Machine-learned estimates follow: all values approximate what the named method would give, and none is a calculation or measurement. Some random noise has been added.

We consider one Sc atom in an interstitial position and the Mn-on-In substitution side by side in zinc-blende InP, for which the ML-HSE06 binding energy (cost of moving the two defects far apart, all species neutral) is 1.2 eV.
The ML-HSE06 result for the defect-pair binding energy (all species neutral, positive for attraction) of the nearest-neighbour configuration of the Al adatom and an extra Zn atom on the monolayer in monolayer WSe2 is 1.3 eV.
ML-HSE06 predicts the pair dissociation energy (energy needed to split the neutral pair into isolated neutral defects) for a single In atom replacing C immediately neighbouring substitutional Cd on the C site in diamond to be 1.3 eV.
The neutral-pair binding energy that ML-HSE06 assigns to one Bi atom in place of a host S atom directly beside Sb at a site normally held by Zn in ZnS is 3.1 eV.
The ML-HSE06 functional places the pair binding energy (neutral charge states, negative if unbound) for the nearest-neighbour configuration of a single Si atom replacing O and Fe on the Be sublattice in wurtzite BeO at 6.31 eV.
Here the pair binding energy (neutral charge states, negative if unbound) for ZnS (F-43m) with H substituting for S sitting right next to interstitial S is given by ML-HSE06 as 4.1 eV.
In this work, the association energy (energy released on pairing, with all species neutral) for an interstitial Cu atom next to the Co_i defect in WS2 (P63/mmc) at the ML-HSE06 level is 0.1 eV.
When a vacancy on the O sublattice next to W on the La sublattice in rhombohedral LaAlO3 is treated with ML-HSE06, the defect binding energy (pair and separate parts all uncharged, positive means bound) is 1.0 eV.
We report the ML-HSE06 binding energy for one Se atom in place of a host C atom next to Ag on the C sublattice in C (remark: all defects neutral) as 2.2 eV.
The table lists the ML-HSE06 pair binding energy for a pair of adjacent defects in litharge-type SnO comprising Sb substituting for O and the Sb-on-O substitution (remark: all defects neutral) as 0.8 eV.
In the case of a single Na interstitial and Se on the O sublattice in adjacent positions in the Y2O3 (Ia-3) lattice, the neutral-state binding energy from ML-HSE06 is 0.1 eV.
The complex binding energy (sum of the two neutral formation energies minus that of the neutral pair) obtained with ML-HSE06 for the centre in wurtzite BeO resulting from the capture of one Ta atom in an interstitial position by an empty O lattice site is about 2.49 eV.
